| Compound | Space group | Theory | ω<sub>p</sub> [eV] |
|---|---|---|---|
| Ag<sub>3</sub>ZrCl<sub>2</sub>F<sub>6</sub> | C2/m, No. 12 | ML-r2SCAN | 1.05 |